Learned estimates of DFT results for possibly hypothetical materials:

Within ML-DFT-r2SCAN, amorphous Ni₀.₆₂Y₀.₂₂Si₀.₁₆ alloy (remark: a learned potential made the glass) is found to have a density of 6.87 g/cm³. Within ML-r2SCAN+rVV10, amorphous silicon lanthanum calcium oxynitride (Si₀.₆₅La₀.₂₅Ca₀.₁O₀.₆₂₆N₀.₇₆₆) (remark: a learned potential made the glass) is found to have a density of 4.01 g/cm³. Within ML-r2SCAN+rVV10, a-Ti₀.₅Lu₀.₂₆La₀.₁₄Si₀.₁Ox (remark: a learned potential made the glass) is found to have a density of 5.60 g/cm³. Within ML-r2SCAN+rVV10, a-Sn₀.₅₉Si₀.₁₆In₀.₁₃Al₀.₁₂Ox (remark: a learned potential made the glass) is found to have a density of 5.64 g/cm³. a-S₀.₆₅Te₀.₂₁Ge₀.₁₂Ag₀.₀₂ was studied in ML-r2SCAN+rVV10 (remark: a learned potential made the glass), where its density equals 3.41 g/cm³. amorphous Fe47Nb31Hf22 oxide was studied in ML-r2SCAN+rVV10 (remark: a learned potential made the glass), where its density equals 5.96 g/cm³. Within ML-r2SCAN+rVV10, a-Nb₀.₈₅Zr₀.₁₅Ox (remark: a learned potential made the glass) is found to have a density of 4.36 g/cm³. amorphous silicon-selenium (20 at.% Si and 80 at.% Se) was studied in ML-r2SCAN+rVV10 (remark: a learned potential made the glass), where its density equals 3.67 g/cm³.